# Neural-network predictions for known or invented materials (not first-principles results)

We ran ML-r2SCAN+rVV10 on non-crystalline Si0.49Mg0.41B0.1O0.99N0.366 (remark: a learned potential made the glass) and found that its formation energy is -2.4 eV/atom.
We ran ML-r2SCAN+rVV10 on non-crystalline 56GeO2-44HfO2 (mol%) (remark: a learned potential made the glass) and found that its formation energy is -2.6 eV/atom.
We ran ML-r2SCAN with HSE06's shift on non-crystalline Hf0.44Zr0.29Al0.27O1.243N0.414 (remark: a learned potential made the glass; this method failed a lab check) and found that its estimated Tauc gap is 3.8 eV.
When Os(0001) on top of Si-terminated W5Si3-structured Mo5Si3(110) is calculated with ML-r2SCAN+rVV10 (remark: this method failed a lab check), the work of separation is 4.4 J/m².
We ran ML-r2SCAN+rVV10 on Ge2Te3 [R-3m] (remark: without LO-TO splitting) and found that its highest zone-center phonon is 207 cm⁻¹.
When the (010) face of Mg2VO3(PO4) [Cm] (from the bulk band edges) is calculated with ML-r2SCAN meta-GGA, the ionization energy is 7.5 eV.
We ran ML-r2SCAN+rVV10 on cubic Laves phase MgCu2(111) covered by cubic AcH2(111) (remark: this method failed a lab check) and found that its work of separation is 1.9 J/m².
We ran ML-HSE06+SOC on an InSb0.125As0.875/In0.5Al0.25Ga0.25As heterostructure, coherently strained to (001)-oriented GaP0.4375Sb0.5625 (remark: this method failed a lab check) and found that its electron barrier from the first layer into the second is 0.4 eV.
We ran ML-r2SCAN meta-GGA on the intermetallic Mg2Zn2Al3 (11-1) surface [C2/m] and found that its adsorption energy of H by r2SCAN is -0.1 eV.
We ran ML-r2SCAN+rVV10 on monolayer α-In2Se3 (tetrahedral In down) in contact with TaN(100) and found that its unrelaxed work of separation is 2.9 J/m².
We ran ML-RPBE on the (120) surface of PtSb [Pnma] and found that its adsorption energy of O by RPBE is 1.6 eV.
When the Sc6As3P2S (110) surface [C2/m] is calculated with ML-r2SCAN meta-GGA, the surface energy is 1.3 J/m².